Ca2PdSi2 (C2/m, No. 12) was studied in ML-r2SCAN, where its smallest principal plasma frequency equals 2.21 eV.
Within ML-r2SCAN+rVV10, Sr2Te3Sb (P1, No. 1) is found to have a vibrational free energy F_vib at T = 100 K of 6.8 meV/atom.
Sn2Ta (Pnma, No. 62) was studied in ML-r2SCAN, where its minimum principal-axis bare plasma energy ħω_p,min equals 2.83 eV.
Within ML-r2SCAN, BrNiB4 (Pbam, No. 55) is found to have a reflectivity (633 nm) of 36.4 %.
Fe7NiSi2 (P2/m, No. 10) was studied in ML-r2SCAN, where its DOS(EF) equals 0.525 per eV per atom.
Ni3B2P2O9(HPO4)(OH)2 (Cc, No. 9) was studied in ML-r2SCAN, where its energy difference from the first conduction band to the next with the same spin equals 0.01 eV.
Within ML-r2SCAN, RhAuAl2 (Fm-3m, No. 225) is found to have a cohesion energy calculated with SO coupling of 4.72 eV per atom.
Within ML-r2SCAN, In2CuS (Cmcm) is found to have a DOS(EF) of 0.206 per eV per atom.
Within ML-r2SCAN+rVV10, EuInBi (Cmcm, No. 63) is found to have a fraction of incident sunlight absorbed by an opaque specimen of 48.7 %.
Within ML-r2SCAN+rVV10 shifted to the HSE06 gap, AgBiPdSe3 (P212121, No. 19) is found to have a direct-transition absorption onset at α = 1 × 10⁴ cm⁻¹ of 1.22 eV.
Within ML-r2SCAN, LaHf(CO3)2 (C2/c, No. 15) is found to have a SOC-corrected formation energy of -2.50 eV per atom.
SrMgIr (Pnma, No. 62) was studied in ML-r2SCAN, where its optical absorption per unit volume of a small spherical particle in water between 700 and 1350 nm equals 5.76 μm²/μm³.
Within ML-r2SCAN+rVV10, Sr3SnS4 (C2/m, No. 12) (T = 300 K) is found to have a wavenumber below which vibrational modes carry 90% of the heat current of 150 cm^-1.
Sr2Au7Sb (Imm2, No. 44) was studied in ML-r2SCAN, where its real permittivity ε′ at 633 nm equals -7.1.
Within ML-r2SCAN, Ta5Pd6Ga (Ibam) is found to have an optical absorption per unit volume of a small spherical particle in water between 700 and 1350 nm of 3.73 μm²/μm³.
Within ML-r2SCAN with spin–orbit coupling, Cd4TiP4 (P42/nmc, No. 137) is found to have a r2SCAN+SOC band gap of 0.93 eV.